# A fitted model's guesses for materials that may not exist (not calculations)

Sr$_{4}$VPt in C2/c, #15
functional: ML-r2SCAN
width of hyperbolic range: 0.000 eV

LiGa$_{7}$Sb$_{4}$Rh$_{10}$Au in P1, #1
functional: ML-r2SCAN
width of hyperbolic range: 0.000 eV

ordered Te$_{1.5}$S$_{0.5}$As$_{3}$Rh in P4mm, #99
functional: ML-r²SCAN+rVV10
width of hyperbolic range: 0.001 eV

NiAuGa4 in I4/mcm
functional: ML-r2SCAN
width of hyperbolic range: 0.000 eV